Please note that all values here are machine-learned estimates of the indicated method's results, not actual calculations or measurements. Some random noise has been added.

Based on ML-HSE06, the binding energy for SiGe, ordered as zinc blende (the real alloy is random) containing Nb at an interstitial site and the W interstitial as nearest neighbours (remark: all defects neutral) is estimated at 0.9 eV.
The ML-HSE06 value of the complex binding energy (sum of the two neutral formation energies minus that of the neutral pair) for Co substituting for Zn paired with a single S vacancy at nearest-neighbour distance in ZnS (F-43m) is 1.46 eV.
The work of adhesion (energy per area to part the interface into relaxed surfaces, leaving the impurity where the energy is lower) that ML-r2SCAN+rVV10 assigns to Mo(110) deposited over 6.2e14 H atoms per square centimetre on rhombohedral perovskite-type LaAlO3(10-14) (remark: this method failed a lab check: a work of adhesion's change between two substrates) is 1.6 J/m2.
Using ML-r2SCAN+rVV10, we find that the interfacial work of separation for Ag(111) deposited over Mg at 1/4 monolayer coverage on Co2Si-type Ni2Si(210) (remark: this method has passed no lab check, and failed one on pairs that react) is 2.1 J/m².
ML-r2SCAN segregation energy (dopant energy at the best interface site minus that inside the semiconductor) for a single N atom replacing Si placed at the CoSi (FeSi type)-on-SiGe(001) interface (remark: an idealized interface): -1.4 eV.
ML-r2SCAN | the C interstitial at the buried interface of HfRh3 (relaxed from COD 1537856)-covered Si(110) (remark: an idealized interface) | dopant segregation energy | about -1.8 eV
